C4 Cu8 Ga1(112) (space group I4/m) by ML-r²SCAN → γ_surf 1.0 J/m^2
Fe3 Nb2 Zn1(0001) (space group P63/mmc) by ML-r²SCAN+rVV10 → γ_surf 2.7 J/m^2
Fe1 Nb1 S5(111) (space group P21/m) by ML-r²SCAN+rVV10 → γ_surf 0.3 J/m^2
Ta2GaSb3 (space group P-4m2), (112) surface by ML-r²SCAN → γ_surf 1.2 J/m^2
La2 Ni1 O12 Se4(101) (space group P21/c) by ML-r²SCAN+U+rVV10 → γ_surf 0.6 J/m^2
Hf4 N5 Ti4(121) (space group I4/m) by ML-r²SCAN → γ_surf 2.0 J/m^2
Hg3CdTe4 (space group I-4), (112) surface by ML-r²SCAN+rVV10 → γ_surf 0.3 J/m^2
Ca3 Cu1 F8(310) (space group Cmmm) by ML-r²SCAN+rVV10 → γ_surf 0.6 J/m^2
Ca1 Lu2 O6 Ti1(10-1) (space group P21/c) by ML-r²SCAN → γ_surf 1.2 J/m^2
BaIr (space group Pm-3m), (211) surface by ML-r²SCAN+rVV10 → γ_surf 0.5 J/m^2
Ba1 Ge1 La2 S2(20-21) (space group P-3m1) by ML-r²SCAN+rVV10 → γ_surf 0.8 J/m^2
F4 Na1 O4 S1 Sr1 Y1(010) (space group Pmmn) by ML-r²SCAN → γ_surf 0.4 J/m^2